Estimates, from a fitted model

ML-estimated thermal conductivity k [W/(m K)]:
InSe0.25Te0.75 | 0.71
Mo2NiAs2 | 8.2
Ce4MgNi | 0.86
R-3m GdS2Tl | 1.19
Zn2WO3F4 | 2.00
TmSiSb | 15.0
CaZn2Bi2 | 2.09
Pbam Ca5Ga2Sb6 | 1.42